Surrogate-model predictions for materials that may not exist:

Calculations on a Cu monovacancy (V$_{\mathrm{Cu}}$) in monoclinic ordered CuGa$_{0.5}$Al$_{0.5}$SeTe (space group C2) (under the most favorable growth conditions for the defect) with ML-r2SCAN with HSE06 band edges (remark: further charges may be stable) yield a defect formation energy E^f for a mid-gap Fermi level of -0.31 eV.
With ML-r2SCAN+rVV10 with HSE06 band edges, we obtain for a film of TiN(001) on ZrO$_2$(110) (polar orthorhombic hafnia structure) an n-type barrier height of 1.53 eV.
With ML-r2SCAN+rVV10, we obtain for monolayer GaSe contacted by ZrN(100) a work of separation without relaxation of 1.21 J/m^2.
Calculations on tetragonal ordered NaMg$_{1.2}$Zn$_{0.8}$AlSe$_4$ (space group I$\bar{4}$) with ML-DFT-r2SCAN yield an electronic dielectric permittivity ε$_{el}$ (r2SCAN meta-GGA) of 4.57.
With ML-DFT-r2SCAN, we obtain for cubic Nd$_4$MgIr (space group F$\bar{4}$3m) a plasma energy of 1.44 eV.
With ML-DFT-r2SCAN, we obtain for orthorhombic lanthanum scandate (space group Pnma) (temperature: 300 K) a monoisotopic lattice thermal conductivity of 5.0 W m⁻¹ K⁻¹.
With ML-DFT-r2SCAN, we obtain for orthorhombic ScVB$_3$ (space group Cmcm) a plasma energy of 3.76 eV.
With ML-r2SCAN+rVV10, we obtain for Al$_{11}$P$_3$Se$_{62}$Te$_{24}$ glass (remark: a learned potential made the glass) a gravimetric density of 4.54 g/cm^3.